Estimates, from a fitted model

Columns: ML-estimated band gap [electron volts]; ML-estimated Debye characteristic temperature [K]; ML-estimated rigidity modulus [GPa]
S0.95O0.05 is 2.65, 183, 5.8
SnB1.95N0.05O4 is 3.91, 446, 44.1
CsAs2I3O13 is 3.91, 242, 19.4
Sr0.08Ca3.92NdB3O10 is 6.12, 496, 43.5
K2In2SiSe6 (Cc) is 2.49, 171, 10.7
Ca2KBO3Cl2 is 6.85, 307, 16.8
V2MgSrO7 (P21/c, no. 14) is 2.95, 430, 37.6
SrS2Se8Cl10 is 2.47, 146, 5.5
InBS3 is 2.65, 264, 19.4
W0.94Mo0.06O2 is 1.01, 463, 110
Ag0.8Cs0.2BiO3 is 1.07, 216, 22.9
Sr3Bi1.06N0.97O0.045S0.005 is 0.87, 260, 37.8
MgTe0.85S0.15 is 3.29, 209, 13.3
Zn4Tl3Be2Sb9S21 is 1.92, 206, 16.1
MnBi2S4 is 0.82, 190, 17.5
EuV0.99P0.01O4 is 3.28, 389, 47.4
HfBa5As2S2O10 is 2.91, 282, 29.0
Al2La6SiS14 is 2.96, 298, 29.3
LuAs0.5P0.5O4 (I41/amd, no. 141) is 6.53, 456, 69
Ru2TbO4 is 0.40, 395, 65
CdBaGeS4 is 3.31, 227, 17.6
Hg0.38Cd0.62Cl2 is 4.83, 149, 8.8
Tl4PbSe0.2Te2.8 is 0.23, 124, 15.8
AgSbP2Se6 is 1.67, 171, 13.0
Bi2Hg2Na4Se7 (P21/c, no. 14) is 1.39, 169, 14.7
Fe2Ge0.08Si0.92Ti is 0.40, 660, 147
OsSbO (P21/c, no. 14) is 1.13, 385, 108
Cu0.55Ga0.5Ge0.5S2 is 2.46, 325, 30.1
K2Mo0.5W1.5Se2O11 is 3.46, 269, 20.1
ZnGdRbTe3 is 2.04, 153, 12.8
Er1.96Gd0.04S3 is 2.63, 280, 36.3
Se0.6H21S0.4C21 is 2.86, 284, 4.94